Machine-learning estimates for materials that may not exist (not first-principles results)

According to ML-r2SCAN, amorphous SiTiMgO$_{x}$ (Si:Ti:Mg = 83:11:6) (remark: a learned potential made the glass) has a dielectric constant κ (static) of 4.8. At the ML-r2SCAN+rVV10 with HSE06 band edges level, LaMg$_{3}$(100) [Fm-3m] deposited on CoAl$_{2}$O$_{4}$(110) [Fd-3m] (remark: this method failed a lab check) shows an n-type Schottky barrier of 2.3 eV. At the ML-r2SCAN with HSE06 band edges level, fluorine substituting for oxygen in Mg$_{5}$CdO$_{6}$ [C2/m] (growth conditions most conducive to defect formation) (remark: further charges may be stable) shows a ΔH$_{f}$ (E$_{F}$ = E$_{VBM}$ + E$_{g}$/2) of 0.7 eV. According to an ML model of a dielectric-dependent hybrid + spin-orbit coupling, BiAl0.25Sc0.75O3/CaSnO3, strained to SrTiO3 (001) (remark: this method failed a lab check) has a valence band discontinuity ΔE$_{v}$ (positive if higher in BiAl$_{0.25}$Sc$_{0.75}$O$_{3}$) of 1.8 eV.